Estimates from a network trained on simulations for known or invented materials (not simulated directly)

When monoclinic Lu2WO6(001) contacted by fluorite-type PtIn2(110) is calculated with ML-r²SCAN+rVV10 with HSE06 band edges (remark: this method failed a lab check), the Schottky barrier height for electrons is 0.93 eV.
When SrHf0.5Ti0.5O3/KTaO3 on GdScO3(001) is calculated with an ML model of a dielectric-dependent hybrid with spin–orbit coupling (remark: this method failed a lab check), the conduction-band edge of KTaO3 above that of SrHf0.5Ti0.5O3 is -0.94 eV.
We ran ML-r²SCAN+rVV10 with HSE06 band edges on trigonal MgAl2C2(0001) on cubic CdSe(100) and found that its valence-band edge of MgAl2C2 above that of CdSe is 0.94 eV.
When R-3m B6P(10-11) on P4mm BaTiO3(100) is calculated with ML-r²SCAN+rVV10 with HSE06 band edges, the valence-band edge of B6P above that of BaTiO3 is 1.31 eV.
We ran ML-r²SCAN on Sr5Zr6Al12Au2 (space group R3m) and found that its intraband plasma frequency is 1.92 eV.
We ran ML-r²SCAN with HSE06's shift on amorphous Si–P–Zr–O (17.3 at.% Si, 11.3 at.% P, 2.8 at.% Zr and 68.6 at.% O) (remark: a learned potential made the glass; this method failed a lab check) and found that its predicted optical band gap (Tauc) is 6.13 eV.
When KV2O5 (space group Pmmn) is calculated with ML-r²SCAN+U, the CBM effective mass is 6.5 mₑ.
We ran ML-r²SCAN on Ba2IrPdIn4 (space group P4/nmm) and found that its predicted band gap is 0.00 eV.
We ran ML-r²SCAN+U on BaCu(GeO3)2 (space group P2_1) and found that its predicted band gap is 2.39 eV.
We ran ML-RPBE on the Ti3Pd4In (0 3 1) surface (space group Pmma) and found that its DFT (RPBE) adsorption energy for H* is -0.56 eV.
We ran ML-HSE on the CsSmTe2 (10-10) surface (space group P6_3/mmc) (from the bulk band edges) (remark: 4f levels left out) and found that its VBM depth below vacuum is 4.40 eV.
When the K5LiAs2 (0001) surface (space group P6_3/mmc) is calculated with ML-r²SCAN+rVV10, the specific surface energy is 0.26 J/m².
When the Mg3CdSe4 (1 0 0) surface (space group Pmn2_1) (from the bulk band edges) is calculated with ML-r²SCAN+rVV10, the VBM depth below vacuum is 6.51 eV.
When the Cr5Si3O13 (11-20) surface (space group P6_3/m) (from the bulk band edges) is calculated with ML-r²SCAN, the VBM depth below vacuum is 6.32 eV.
When amorphous Zn–Ga–Si–Al–O (23.9 at.% Zn, 10 at.% Ga, 6.9 at.% Si, 2.6 at.% Al and 56.6 at.% O) is calculated with ML-r²SCAN+rVV10 (remark: a learned potential made the glass), the elastic modulus (E) is 91 GPa.
We ran ML-r²SCAN on LaCe3Np8Se12 (space group R3) and found that its predicted band gap is 0.00 eV.
When the Ni2Zn2Ge (10-10) surface (space group P-3m1) is calculated with ML-r²SCAN, the work function Φ is 4.60 eV.
When In0.5Al0.5As0.75Sb0.25/In0.5Ga0.5As0.5Sb0.5 on InP(001) is calculated with ML-HSE06 with spin–orbit coupling (remark: this method failed a lab check), the valence-band edge of In0.5Al0.5As0.75Sb0.25 above that of In0.5Ga0.5As0.5Sb0.5 is -0.47 eV.
We ran ML-r²SCAN+rVV10 and PBEsol+U on Fr2KYBr6 (space group Fm-3m) and found that its optical dielectric constant is 3.03.
When the (131) surface of Cu2As2O7 (space group C2/m) (from the bulk band edges) is calculated with ML-r²SCAN, the VBM depth below vacuum is 7.30 eV.
We ran ML-r²SCAN+rVV10 on C4K5AgN4O3 (space group P2_1) and found that its effective mass of holes is 6.3 mₑ.
When Fdd2 Ba3P4(010) on F-43m TbNiSb(110) is calculated with ML-r²SCAN+rVV10 with HSE06 band edges (remark: 4f levels left out), the valence-band edge of Ba3P4 above that of TbNiSb is -0.61 eV.
When ScAl3FeSiC2 (space group P2/m) is calculated with ML-HSE, the predicted band gap is 0.00 eV.
We ran ML-r²SCAN on TiAl3 (space group Pm-3m) and found that its room-temperature resistivity is 9.7 μΩ cm.
We ran ML-r²SCAN+rVV10 on Ba2PdTiO6 (space group Fm-3m) (remark: without LO-TO splitting) and found that its highest optical phonon frequency at Γ is 719 cm⁻¹.
When a substitutional Mo impurity at the O site in CaH2P2O7 (space group C2/c) is calculated with ML-r²SCAN with HSE06 band edges (remark: further charges may be stable), the ε(0/−) − E_v is 4.71 eV.
We ran ML-r²SCAN+rVV10 on the VSe2/PtSe2 monolayer junction and found that its unrelaxed work of separation W_sep is 0.30 J/m².
We ran ML-r²SCAN on Cu2Bi2Te3S (space group C2) and found that its electronic contribution to the dielectric constant from r2SCAN is 20.7.
When a substitutional F impurity at the O site in Ca4Al2Si2O11 (space group C2) is calculated with ML-DD-RSH-CAM (remark: further charges may be stable), the ε(+/0) − E_v is 7.47 eV.
When non-crystalline Hf-H-P-Se (21 at.% H, 14 at.% P and 12 at.% Se, balance Hf, mass density 2.526 g cm⁻³) is calculated with ML-r²SCAN+rVV10 (remark: a learned potential made the glass), the elastic modulus (E) is 144 GPa.
When HfCoRuSn (space group F-43m) is calculated with ML-r²SCAN, the B_0 is 185 GPa.
When the β-AlGaO3/β-(Al0.75Ga0.25)2O3 heterojunction, pseudomorphic on β-Al0.5In0.25Ga1.25O3(010) is calculated with an ML model of a dielectric-dependent hybrid with spin–orbit coupling (remark: this method failed a lab check), the conduction-band edge of β-Al1.5Ga0.5O3 above that of β-AlGaO3 is 0.38 eV.